Machine-learning estimates, not calculations

formula	space group	case	method	remark	result
diamond	-	Al_C substitution next to Te at a C site	ML-predicted HSE06	shallow levels aren't counted	ε(+1/0) measured down from the conduction band edge 1.09 eV
HfO2	Pca21	Lu_Hf-W_Hf pair	ML-estimated HSE06	-	binding energy with the Fermi level at the host's own trapped hole's level 0.06 eV
wurtzite GaN	-	Hf on Ga's site next to interstitial F	surrogate HSE06	-	binding energy for Hf_Ga(+1) + F_i(0) → Hf_Ga–F_i(+1) 0.58 eV
zinc-blende SiC	-	Te atom occupying a Si site beside an Al atom occupying a Si site	ML-estimated HSE06	-	complex binding energy with E_F at the conduction band's bottom 0.85 eV
monoclinic ZrO2	P21/c	interstitial iron beside the zirconium vacancy	estimated HSE06	shallow levels aren't counted	transition level for +2/+1 relative to the VBM 1.15 eV
β-Ga2O3	-	first-neighbour pair formed by one Cd atom in place of a host Ga atom and Si at a site normally held by Ga	ML-predicted HSE06	shallow levels aren't counted	+1/0 level relative to the VBM 0.64 eV
rutile GeO2	-	Ag on Ge's site next to As on O's site	ML-predicted HSE06	-	pair binding energy at total charge +2 4.58 eV
corundum (Al2O3)	-	La in place of one Al atom paired with an extra, interstitial Li atom	estimated HSE06	shallow levels aren't counted	transition level for +2/+1 relative to the VBM 0.58 eV
wurtzite AlN	P63mc	scandium on the aluminum site paired with an Al_i interstitial	estimated HSE06	shallow levels aren't counted	transition level above valence band (+3/+2) 3.46 eV
HfZrO4	Pc	single K interstitial directly beside Zn at a site normally held by Zr, an ordered alloy	surrogate HSE06	shallow levels aren't counted	transition level above valence band (+2/+1) 0.44 eV
diamond cubic Si	Fd-3m	one Pd atom in place of a host Si atom immediately neighbouring Pd occupying one Si site	surrogate HSE06	shallow levels aren't counted	location of ε(0/-1) above the valence band edge 0.88 eV
hexagonal La2O3	-	nearest-neighbour configuration of the K_i defect and an interstitial Cu atom	ML-predicted HSE06	-	association energy for Cu_i(-1) + K_i(-1) → Cu_i–K_i(-2) 0.27 eV
orthorhombic YF3	-	Cd interstitial in the +2 charge state	surrogate HSE06	-	migration barrier 1.46 eV
GaAs	-	mobile interstitial Fe, q = 0, zinc-blende	ML-r2SCAN	-	migration energy 0.56 eV